Estimated by a model fitted to DFT

[ML-predicted HSE06 hybrid DFT] monoclinic hafnium(IV) oxide in P2₁/c, monoclinic, niobium replacing hafnium adjacent to iron replacing hafnium (remark: shallow levels aren't counted): ε(-2/-3) − E_v = 4.99 eV
[surrogate HSE06 hybrid DFT] tungstenite (tungsten(IV) sulfide) in P6₃/mmc, hexagonal, hydrogen in an interstitial position adjacent to gallium replacing tungsten: binding energy (Ga_W⁻² + Hᵢ⁺¹ ⇌ (Ga_W–Hᵢ)⁻¹, > 0 is attractive) = 1.48 eV
[estimated r2SCAN meta-GGA] bulk 2H-moly disulfide, diffusion of interstitial copper, q = 0: migration barrier = 0.66 eV
[estimated HSE06 hybrid DFT] boron nitride in F4̄3m, cubic, fluorine replacing nitrogen adjacent to a boron-on-nitrogen antisite (remark: shallow levels aren't counted): ε(+1/0) − E_v = 2.59 eV
[ML-HSE06 hybrid DFT] monoclinic gallium sesquioxide, copper in an interstitial position adjacent to tungsten replacing gallium: binding energy (W_Ga⁰ + Cuᵢ⁺¹ + e⁻ ⇌ (W_Ga–Cuᵢ)⁰, > 0 is attractive) = 0.5 eV
[estimated HSE06 hybrid DFT] low quartz (silicon(IV) oxide), beryllium replacing silicon adjacent to arsenic replacing silicon (remark: shallow levels aren't counted): ε(-1/-3) − E_v = 6.36 eV
[ML-HSE06 hybrid DFT] disilicon dinitride oxide in Cmc2₁, orthorhombic, tellurium replacing nitrogen adjacent to carbon replacing silicon (remark: shallow levels aren't counted): ε(+2/+1) − E_v = 0.48 eV
[ML-predicted HSE06 hybrid DFT] hexagonal lanthanum sesquioxide, phosphorus replacing lanthanum adjacent to chlorine replacing oxygen (remark: shallow levels aren't counted): E_c − ε(+1/-1) = 1.17 eV
[estimated HSE06 hybrid DFT] zinc-blende gallium monophosphide in F4̄3m, cubic, iron in an interstitial position adjacent to magnesium replacing gallium (remark: shallow levels aren't counted): ε(0/-1) − E_v = 1.58 eV
[ML-HSE06 hybrid DFT] wurtzite ZnO in P63mc, C on O's site next to Ga on Zn's site (remark: shallow levels aren't counted): E_c − ε(+3/+1) = 2.31 eV
[ML-HSE06 hybrid DFT] 4H-carborundum, platinum replacing silicon adjacent to gallium replacing silicon (remark: shallow levels aren't counted): ε(-2/-3) − E_v = 2.94 eV
[ML-predicted HSE06 hybrid DFT] α-Al2O3 in R-3c, Si on Al's site next to interstitial Co: binding energy (Si_Al⁺¹ + Coᵢ⁺³ ⇌ (Si_Al–Coᵢ)⁺⁴, > 0 is attractive) = -1.1 eV